Learned estimates of DFT results:

orthorhombic Hf1 Mn1 S5 Sr2 [Cmc21]; ML-r2SCAN and PBEsol+U; highest shear-mode piezoelectric charge coefficient 18.3 pC/N
tetragonal Be2 Ge1 Mo2 O7 [P-421m]; ML-r2SCAN; highest shear-mode piezoelectric charge coefficient 1.04 pC/N